These calculated values have been blurred a little, so none is exact

{"formula": "alpha-Al2O3", "sg": "R-3c", "case": "germanium–magnesium complex (Ge_Al–Mg_Al)", "xc": "approximate HSE06", "binding energy (positive if they attract) (Ge_Al(+1) + Mg_Al(0) → Ge_Al–Mg_Al(+1)) [eV]": 0.09}